Estimated by a model fitted to DFT

Pt2Si(112) (I4/mmm)/Ni3C(10-14) (R-3c) interface
functional: surrogate r2SCAN+rVV10
work of separation: 3.81 J/m²

TaSi2(0001) (P6_422)/BaMoO3(100) (Pm-3m) interface
functional: surrogate r2SCAN+rVV10
work of separation: 2.72 J/m²

NbN(10-11) (P-6m2)/MnPt(001) (P4/mmm) interface
functional: surrogate r2SCAN+rVV10
work of separation: 3.46 J/m²

Pd3Sn(100) (Pm-3m)/K3OI(100) (Pm-3m) interface
functional: surrogate r2SCAN+rVV10
remark: this method failed a lab check: work of separation
work of separation: 1.25 J/m²

Fm-3m Au(100) on Fm-3m ZrB12(110)
functional: surrogate r2SCAN+rVV10
work of separation: 2.95 J/m²

Cu2CdGeS4(110) (Pmn2_1)/InS(101) (Pnnm) interface
functional: surrogate r2SCAN+rVV10
work of separation: 0.45 J/m²

Pt3Sn(111)–Y-terminated YB2(0001) interface
functional: surrogate r2SCAN+rVV10
remark: this method has passed no lab check, and failed one on pairs that react
work of separation: 3.78 J/m²

Ag(110) (Fm-3m)/Bi(01-12) (R-3m) interface
functional: surrogate r2SCAN+rVV10
work of separation: 1.25 J/m²

Ba3TiS5(001) (I4/mcm)/PtGeSe(010) (Pca2_1) interface
functional: surrogate r2SCAN+rVV10
work of separation: 0.83 J/m²

Fd-3m ScNi2(110) on P6/mmm SrAg5(0001)
functional: surrogate r2SCAN+rVV10
work of separation: 2.6 J/m²

Fm-3m Au(100) on Cmcm YSi(001)
functional: surrogate r2SCAN+rVV10
work of separation: 2.9 J/m²

SrTl(100) (Pm-3m)/Pb(110) (Fm-3m) interface
functional: surrogate r2SCAN+rVV10
work of separation: 1.36 J/m²

Co(111) (Fm-3m)/Pt2Si3(0001) (P6_3/mmc) interface
functional: surrogate r2SCAN+rVV10
work of separation: 3.58 J/m²

Gd2BiO2(001) (I4/mmm)/GaSb(100) (F-43m) interface
functional: surrogate r2SCAN+rVV10
remark: this method failed a lab check: work of separation
work of separation: 2.05 J/m²

HfN(100) (Fm-3m)/Cu2ZnSnSe4(100) (I-4) interface
functional: surrogate r2SCAN+rVV10
remark: this method failed a lab check: work of separation
work of separation: 1.55 J/m²

Pm-3m TiTc(100) on P-3m1 TiSe2(0001)
functional: surrogate r2SCAN+rVV10
work of separation: 2.21 J/m²

Immm K2PtS2(001) on P21/c TaON(100)
functional: surrogate r2SCAN+rVV10
work of separation: 0.57 J/m²

Zr5Te4(100) (I4/m)/AuZn(111) (Pm-3m) interface
functional: surrogate r2SCAN+rVV10
work of separation: 1.28 J/m²

La(100) (Fm-3m)/LuMg(100) (Pm-3m) interface
functional: surrogate r2SCAN+rVV10
work of separation: 2.31 J/m²

HfSi2(010) (Cmcm)/Ta2AlC(0001) (P6_3/mmc) interface
functional: surrogate r2SCAN+rVV10
work of separation: 5.21 J/m²

Immm Na2PtO2(010) on Pm-3m RbHgF3(110)
functional: surrogate r2SCAN+rVV10
work of separation: 1.26 J/m²

Sr(001) on GaN(11−20) (wurtzite structure)
functional: surrogate r2SCAN+rVV10
remark: this method failed its lab check
work of separation: 1.58 J/m²

LaRu2(110) (Fd-3m)/HgCdTe2(112) (P-4m2) [zincblende (110)] interface
functional: surrogate r2SCAN+rVV10
remark: this method failed a lab check: work of separation
work of separation: 1.97 J/m²

Cmcm HfTe5(021) on Im-3m Mo(110)
functional: surrogate r2SCAN+rVV10
work of separation: 2.36 J/m²

Mo(110) (Im-3m)/ScAs(100) (Fm-3m) interface
functional: surrogate r2SCAN+rVV10
work of separation: 2.7 J/m²

P4/mbm Nb3Si2(110) on Pm-3m ScPt3(110)
functional: surrogate r2SCAN+rVV10
work of separation: 5.36 J/m²

CoAl(111) (Pm-3m)/RbAu(110) (Pm-3m) interface
functional: surrogate r2SCAN+rVV10
remark: this method failed a lab check: work of separation
work of separation: 1.67 J/m²

Al4CO4(110) (Cmc2_1)/Se(10-10) (P3_121) interface
functional: surrogate r2SCAN+rVV10
work of separation: 0.55 J/m²

ThRh3(111) (Pm-3m)/NdOBr(001) (P4/nmm) interface
functional: surrogate r2SCAN+rVV10
remark: this method failed a lab check: work of separation
work of separation: 0.58 J/m²

Sc2C(0001) (P-3m1)/AcH2(111) (Fm-3m) interface
functional: surrogate r2SCAN+rVV10
work of separation: 1.56 J/m²

W5Si3(100) (I4/mcm)/Nb5Si3(100) (I4/mcm) interface
functional: surrogate r2SCAN+rVV10
work of separation: 4.64 J/m²

C2/c Ta6S(10-1) on Fm-3m PbSe(110)
functional: surrogate r2SCAN+rVV10
remark: this method failed a lab check: work of separation
work of separation: 1.99 J/m²